Estimates, from a fitted model

# ML-estimated electron effective mass [m₀]; ML-estimated enthalpy of formation from the elements [eV atom⁻¹]; ML-estimated band gap [eV]; ML-estimated Young's modulus [gigapascals]; ML-estimated total thermal conductivity [W m⁻¹ K⁻¹]
Zn0.25Cd0.75In2Se4 is 0.134, -0.68, 1.69, 44.4, 2.02
Cd1.45In1.08Lu0.02Sn0.45O4 is 0.197, -1.7, 2.90, 141, 3.73
LaTiS2N is 0.55, -2.0, 0.96, 127, 1.74
Cd1.45In1.1Sn0.432Ti0.018O4 is 0.200, -1.7, 2.96, 141, 3.67
In0.1Ga0.9As is 0.050, -0.39, 1.26, 104, 11.9
CaTl2Sn2Se4S2 is 0.336, -0.76, 1.60, 33.6, 0.463
Mg4Si3Sr2 is 0.411, -0.40, 0.75, 94, 3.40
CdN2Si is 0.333, -0.72, 3.15, 236, 14.3
Fe0.08Zn0.92S (P63mc, #186) is 0.77, -1.0, 3.25, 83, 6.0
Zn1.45In0.99Ga0.11Sn0.45O4 is 0.224, -1.9, 3.17, 159, 6.2
Cu0.003Ag0.007Bi2Se3 is 0.144, -0.29, 0.41, 47.5, 1.02
AsCu2GeInS7 is 0.334, -0.42, 1.74, 52, 1.07
As2Mg is 0.283, -0.41, 1.58, 52, 3.98
CoFeZn3O6 (R-3m) is 6.1, -1.7, 1.93, 170, 4.91
TbAgS2 is 0.492, -1.5, 2.24, 66, 0.98
Fe0.15In0.85I2 is 1.83, -0.52, 2.30, 18.1, 0.68
FeInO6Zn3 is 1.22, -1.8, 2.36, 160, 7.0
BiSeCl (bismuth selenochloride) is 0.382, -0.67, 1.52, 32.3, 0.98
Yb2NaHgAs3 is 0.84, -0.9, 0.48, 63, 1.13
Eu3NOS2 is 1.09, -2.3, 1.43, 98, 2.16
I4KRh is 1.02, -0.73, 1.52, 18.5, 0.77
Al0.9In0.1P is 0.394, -0.73, 2.46, 115, 18.3
Sr0.01Ba1.99B4H2O9 is 0.60, -2.6, 5.98, 68, 2.18
Zn0.98Cd0.02Se is 0.142, -0.9, 2.63, 74, 9.5
Ba0.319Cd1.131Ga1.1Sn0.45O4 is 0.289, -2.0, 3.08, 103, 2.40
Br4F13K3 is 1.67, -1.6, 3.83, 20.2, 0.82
As3Rb4 is 0.348, -0.55, 0.72, 20.7, 0.64
GeC (germanium carbide) is 0.376, 0.12, 2.58, 368, 536
GaK3P2 is 0.312, -0.57, 1.48, 27.3, 1.65
Co3NaO5 is 4.84, -1.4, 1.27, 136, 7.7
Cd3InGaSe6 is 0.131, -0.69, 1.88, 43.7, 1.53
CdSb2 is 0.154, -0.03, 0.58, 42.6, 2.11